Machine-learning estimates, not calculations

compound	space group	case	theory	result
zinc-blende GaAs	F-43m	Cu atom occupying a Ga site paired with a F atom at an interstitial site	ML-predicted HSE06	energy lowering upon pairing, Cu_Ga(0) + F_i(-1) → Cu_Ga–F_i(-1) 0.53 eV
α-Al2O3	-	W on Al's site next to Y on Al's site	surrogate HSE06	binding energy (positive if they attract) (W_Al(+2) + Y_Al(0) → W_Al–Y_Al(+2)) 0.14 eV
monoclinic HfO2	-	K_i interstitial beside the O vacancy	ML-estimated HSE06	fixed-charge binding energy (q = +1) 0.66 eV
monoclinic ZrO2	-	barium on the zirconium site paired with indium substituting for zirconium	ML-HSE06	E_B (neutral) 1.06 eV
rutile TiO2	-	substitutional Mg on the Ti site and interstitial Li side by side	estimated HSE06	binding energy for all-neutral constituents 3.03 eV
h-BN	P63/mmc	Be_B substitutional defect directly beside Nb on the B sublattice	ML-predicted HSE06	binding energy for E_F pinned at the conduction band's bottom -0.23 eV
wurtzite GaN	P63mc	Si on Ga's site next to Sr on Ga's site	ML-predicted HSE06	fixed-charge binding energy (q = +1) 0.45 eV
4H-SiC	-	substitutional Ge on the C site as a nearest neighbour of the H interstitial	estimated HSE06	complex binding energy, Ge_C(0) + H_i(-1) → Ge_C–H_i(-1) 0.16 eV
bixbyite In2O3	-	Li_In-O_In complex	ML-estimated HSE06	binding energy for E_F pinned at the conduction band's bottom 0.6 eV
wurtzite ZnO	P63mc	Se at a site normally held by O and one Fe atom in an interstitial position side by side	estimated HSE06	energy lowering upon pairing, Se_O(0) + Fe_i(+1) → Se_O–Fe_i(+1) 0.13 eV
Hf0.5Zr0.5O2 in hafnia's polar orthorhombic form, with Hf and Zr in alternate (001) planes	-	Fe_i-Na_i complex	surrogate HSE06	binding energy (positive if they attract) (between neutral defects) 0.43 eV
low quartz (SiO2)	-	Li_Si-Si_O pair	ML-predicted HSE06	binding energy (positive if they attract) (Li_Si(-1) + Si_O(0) → Li_Si–Si_O(-1)) 7.07 eV